Estimated by a model fitted to DFT

When one As atom in place of a host O atom with Al substituting for Si as its nearest neighbour in α-quartz SiO2 is calculated with surrogate HSE06, the complex binding energy for total charge +4 is 5 eV.
We ran ML-estimated DFT-HSE06 on a complex of the vanadium interstitial and the N interstitial in baddeleyite-type hafnia and found that its pairing energy (N_i^× + vanadium_i^•• ⇌ (N_i-vanadium_i)^••, energy released on pairing) is 1.63 eV.
When Na at a site normally held by Al directly beside a single Mo atom replacing Al in α-Al2O3 is calculated with ML-estimated HSE06, the binding energy for E_F pinned at the conduction band's bottom is -1.12 eV.
When a vanadium interstitial defect next to a Mo-for-In substitution in bixbyite In2O3 is calculated with surrogate hybrid DFT (HSE06), the binding energy (positive if they attract) (Mo_In(+1) + vanadium_i(+2) → Mo_In–vanadium_i(+3)) is -0.49 eV.
When the first-neighbour pair formed by a single Ta atom replacing Zr and a single Ni interstitial in monoclinic ZrO2 is calculated with ML-HSE06, the binding energy (positive if they attract) (Ta_Zr(0) + Ni_i(0) → Ta_Zr–Ni_i(0)) is 0.34 eV.